Approximate values from a learned model for possibly hypothetical materials:

With ML-r2SCAN+rVV10, we obtain for a-Ge28Se67Te5 (remark: a learned potential made the glass) a dens. of 4.20 g/cc.
Calculations on a-In24S24Zr52 with ML-r2SCAN+rVV10 (remark: a learned potential made the glass) yield a dens. of 6.34 g/cc.
With ML-r2SCAN+rVV10, we obtain for a-Ge15S59W26 (remark: a learned potential made the glass) a dens. of 5.60 g/cc.
Calculations on amorphous Al52Fe40Si8 oxide with ML-r2SCAN+rVV10 (remark: a learned potential made the glass) yield a dens. of 3.81 g/cc.
Calculations on amorphous As25Ge15Se60 with ML-r2SCAN+rVV10 (remark: a learned potential made the glass) yield a dens. of 4.27 g/cc.
With ML-r2SCAN+rVV10, we obtain for amorphous Ge40Si28Sn5Te27 (remark: a learned potential made the glass) a dens. of 4.83 g/cc.
With ML-r2SCAN+rVV10, we obtain for amorphous Se76Sb6Sn3Te15 (remark: a learned potential made the glass) a dens. of 4.76 g/cc.
Calculations on a-Ti0.52W0.48O2.48 with ML-r2SCAN+rVV10 (remark: a learned potential made the glass) yield a dens. of 4.92 g/cc.
With ML-r2SCAN+rVV10, we obtain for a-Sc0.58Si0.36Y0.06O1.68 (remark: a learned potential made the glass) a dens. of 3.38 g/cc.
With ML-r2SCAN+rVV10, we obtain for a-Hf0.69Bi0.27Sr0.04OxNy (N/(N+O) = 0.3) (remark: a learned potential made the glass) a dens. of 9.27 g/cc.
With ML-r2SCAN+rVV10, we obtain for a-Zr0.49Hf0.36Al0.15OxNy (N/(N+O) = 0.07) (remark: a learned potential made the glass) a dens. of 6.79 g/cc.
Calculations on a-Si0.58Ga0.42O1.79 with ML-r2SCAN+rVV10 (remark: a learned potential made the glass) yield a dens. of 3.12 g/cc.
Calculations on amorphous Y57Si38Al5 oxide with ML-r2SCAN+rVV10 (remark: a learned potential made the glass) yield a dens. of 4.17 g/cc.
Calculations on amorphous Ni50P15Ga16Al19 with ML-r²SCAN (remark: a learned potential made the glass) yield a dens. of 6.64 g/cc.
With ML-r2SCAN+rVV10, we obtain for a-Si0.93B0.07OxNy (N/(N+O) = 0.33) (remark: a learned potential made the glass) a dens. of 2.49 g/cc.
With ML-r2SCAN+rVV10, we obtain for a-Ge0.78Ti0.12Ta0.1O2.05 (remark: a learned potential made the glass) a dens. of 4.04 g/cc.